Rough figures, taken from calculations and perturbed at random

monoclinic HfO2, Ca on Hf's site next to Mg on Hf's site by approximate HSE06 (remark: the host may rearrange around Ca_Hf–Mg_Hf(-2); Ca_Hf–Mg_Hf(-4) may not be converged) => position of the -2/-4 level above the VBM 2.33 eV